According to ML-r2SCAN+rVV10, a K(110)/InTaO4(010) stack (remark: this method failed a lab check) has an ideal work of separation of 1.04 J/m².

At the ML-HSE06 + spin-orbit coupling level, the In0.375Ga0.625As0.3125P0.6875/HgxZn1−xSe (x = 0.0625) heterojunction grown on GaAs(001) (remark: this method failed a lab check) shows a ΔEc (second layer relative to the first layer) of -0.05 eV.

At the ML model of a learned potential level, amorphous Si78Mg19Y3 oxide shows a density ρ of 2.39 g/cm3.

At the ML-r2SCAN+rVV10 level, non-crystalline C51H35Si14 (density 1.384 g/cm³) (remark: a learned potential made the glass) shows a per-atom formation energy of 0.19 eV/atom.

According to ML-HSE06 + spin-orbit coupling, the InxGa1−xSb (x = 0.3125)/InAs heterojunction grown on GaAs0.125Sb0.875(001) (remark: this method failed a lab check) has a ΔEv (first layer relative to the second layer) of 0.75 eV.

According to ML-r²SCAN, ZrCoSi2 [Cmcm, #63] has a plasma energy ħω_p of 4.09 eV.

At the ML-r²SCAN level, Tb3NSe3 [Pnma] (at 300 K) shows a κL (isotopically pure) of 1.84 W/mK.

At the ML-r²SCAN level, AlAgZnTl [Pmmm] shows a plasma energy ħω_p of 8.19 eV.

According to ML-r²SCAN, TiSnO4 [C2/c, #15] (T = 300 K) has a κL (isotopically pure) of 6.7 W/mK.

At the ML-HSE level, a (010)-oriented BaGa4Te7 surface [Pmn2_1, #31] (from the bulk band edges) shows an ionisation energy of 5.18 eV.

According to ML-r²SCAN, LaAcO2S [P21] has a CBM effective mass of 0.77 m₀.

At the ML-r2SCAN+rVV10 with HSE06 band edges level, a film of KCl(100) on InP(110), fit 2 shows a ΔEv (film relative to the substrate) of -2.88 eV.

According to ML-r2SCAN+rVV10, non-crystalline (TiO2)0.712(In2O3)0.13(SiO2)0.158 (remark: a learned potential made the glass) has a Young's modulus of elasticity of 110 GPa.

According to ML-r²SCAN, Cr2PdSn [Immm, #71] has a bulk elastic modulus of 114 GPa.

At the ML-r²SCAN level, the amorphous Al2O3/largely disordered Ba3Zr interface, interfacial oxygen 4.5 nm⁻² (remark: a learned potential made the glass; this method failed a lab check) shows a Φm,eff of 2.98 eV.

At the ML-r2SCAN+rVV10 with HSE06 band edges level, a Tl(0001)/YAlO3(010) stack shows a Schottky barrier height for electrons of 3.67 eV.

At the ML-r2SCAN+rVV10 level, non-crystalline (La2O3)0.598(SiO2)0.214(Nb2O5)0.098(Bi2O3)0.089 (remark: a learned potential made the glass) shows a Young's modulus of elasticity of 75 GPa.

At the ML-HSE level, Cu8V3SeO19F [Pm, #6] shows a predicted energy band gap of 1.59 eV.

At the ML-r²SCAN level, La2MgRh3Pb4 [P-4m2, #115] shows a formation energy from the elements of -0.50 eV/atom.

At the ML-r2SCAN+rVV10 level, EuSnBi2 [P4/mmm, #123] shows a modulus of rigidity of 20.4 GPa.

According to ML-r²SCAN, a (10-1)-oriented SrSb2Te4 surface [P2_1/c, #14] has an ionisation energy of 4.68 eV.

At the ML-r2SCAN+rVV10 level, CaBePt2S6 [Pna2_1, #33] (temperature: 300) shows an average LTC at 300 K excluding isotope scattering, from r2SCAN Boltzmann transport calculations of 4.6 W/mK.

According to ML-HSE06 + spin-orbit coupling, In0.6875Ga0.3125P/Ge on InP(001) (remark: this method failed a lab check) has a ΔEv (first layer relative to the second layer) of -0.93 eV.

According to ML-r²SCAN, a (011)-oriented RhSn surface [Pnma, #62] has a meta-GGA (r2SCAN) adsorption energy for *O of 1.28 eV.

According to ML-r²SCAN, a (111)-oriented NaTbTe4 surface [P4/nbm, #125] has a γ_surf of 0.39 J/m².

At the ML-r2SCAN, averaged at 300 K, over all directions level, Rb3ZrF7 [Cm, #8] shows a ⟨mh*⟩ of 27.9 m₀.

According to ML-r²SCAN, ZnGa4 [Fmmm] has a modulus of rigidity of 10.9 GPa.

According to an ML model of the study of a defect (r2SCAN+rVV10, against HSE06's band edges, with one trapped carrier's self-interaction removed), magnesium substituting for cesium in Cs2ZnTe2 [Ibam, #72] (remark: further charges may be stable) has a formation energy of the defect with the Fermi level at mid-gap, under growth conditions that favour it of 1.65 eV.

According to ML-r²SCAN, the amorphous HfSiO4/Ir3Mg interface (remark: a learned potential made the glass; this method failed a lab check) has a Φm,eff of 4.13 eV.

At the ML-r²SCAN level, a (100)-oriented RbNa2Mg3B3O9 surface [C222_1, #20] shows an ionisation energy of 5.02 eV.

At the ML-r2SCAN+U level, TiMn2Cu6O12 [P-62m, #189] shows a modulus of rigidity of 55 GPa.

According to ML-r²SCAN, non-crystalline (SiO2)0.6(MgO)0.24(HfO2)0.16 (remark: a learned potential made the glass) has a static relative permittivity of 7.04.